Learned estimates of DFT results (not calculations).

- amorphous germanium-arsenic (55 at.% Ge and 45 at.% As): ML-r²SCAN+rVV10 (remark: a learned potential made the glass) Young's modulus 54 GPa
- amorphous Hf₁₉.₁Ge₁₆.₆Si₁.₁O₄₂.₃N₂₀.₉: ML-r²SCAN+rVV10 (remark: a learned potential made the glass) Young's modulus 128 GPa
- amorphous Sr₂₅.₄Al₁₀.₄W₅.₈O₅₈.₄: ML-r²SCAN+rVV10 (remark: a learned potential made the glass) Young's modulus 60 GPa
- amorphous iron-silicon-hydrogen (31 at.% Fe, 57 at.% Si and 12 at.% H, ρ = 2.370 g/cm³): ML-r²SCAN+rVV10 (remark: a learned potential made the glass) Young's modulus 155 GPa
- amorphous Zr₂₂.₃La₉.₄Hf₃.₁O₆₅.₁: ML-r²SCAN+rVV10 (remark: a learned potential made the glass) Young's modulus 119 GPa
- amorphous Si₁₄.₇B₁₄.₇K₁₂.₆O₅₇.₉: ML-r²SCAN+rVV10 (remark: a learned potential made the glass) Young's modulus 30.4 GPa
- amorphous W67B16Fe17: ML-DFT (r2SCAN) (remark: a learned potential made the glass; the modulus is about 15% above a fully relaxed glass's) Young's modulus 233 GPa
- amorphous Nb₂₀.₁Ge₉.₉O₇₀: ML-r²SCAN+rVV10 (remark: a learned potential made the glass) Young's modulus 59 GPa
- amorphous Si55C29H16 at 2.130 g/cm³: ML-r²SCAN+rVV10 (remark: a learned potential made the glass) Young's modulus 111 GPa
- amorphous silicon-tellurium-selenium (44 at.% Si, 36 at.% Te and 20 at.% Se): ML-r²SCAN+rVV10 (remark: a learned potential made the glass) Young's modulus 23.3 GPa
- amorphous Hf80Ga20 oxide: ML-r²SCAN+rVV10 (remark: a learned potential made the glass) Young's modulus 145 GPa
- amorphous C66B28H6 at 1.862 g/cm³: ML-r²SCAN+rVV10 (remark: a learned potential made the glass) Young's modulus 182 GPa